Estimated by a model fitted to DFT

P21/c Co2Al9(001) on Cmce Ba2PdF6(100) was studied in ML-predicted r²SCAN+rVV10 (remark: this method failed a lab check: work of separation), where its work of separation equals 1.44 J/m².
Within ML-predicted r²SCAN+rVV10, Pmmn Cu3Ge(001) on P-62m TaN(10-10) is found to have a work of separation of 2.97 J/m².
Within ML-predicted r²SCAN+rVV10, BeTe(100) (F-43m) on a Ba2NF(10-14) (R-3m) substrate is found to have a work of separation of 1.66 J/m².
Within ML-predicted r²SCAN+rVV10, NbP(001) (I41md) on an Ag2BaSnSe4(001) (I222) substrate (remark: this method failed a lab check: work of separation) is found to have a work of separation of 2.54 J/m².
TiO2(112) (I41/amd) on a K3OI(110) (Pm-3m) substrate was studied in ML-predicted r²SCAN+rVV10, where its work of separation equals 0.43 J/m².
P63/mmc Ti(0001) on R3m MoS2(0001) was studied in ML-predicted r²SCAN+rVV10 (remark: this method failed a lab check: work of separation), where its work of separation equals 2.12 J/m².
Ni2In3(0001) (P-3m1) on a SrPd2(111) (Fd-3m) substrate was studied in ML-predicted r²SCAN+rVV10, where its work of separation equals 2.24 J/m².
Within ML-predicted r²SCAN+rVV10, BaSe(100) (Fm-3m) on a MgSb2O6(001) (P42/mnm) substrate is found to have a work of separation of 1.82 J/m².